# Machine-learning estimates for known or invented materials (not calculations)

We ran ML-HSE06 + spin-orbit coupling on InAs$_{1-x}$Sb$_{x}$ (x = 0.125)/AlSb on a (001) AlAs$_{0.25}$Sb$_{0.75}$ substrate (remark: this method failed a lab check) and found that its band offset CBM(AlSb) − CBM(InAs$_{0.875}$Sb$_{0.125}$) is 1.29 eV.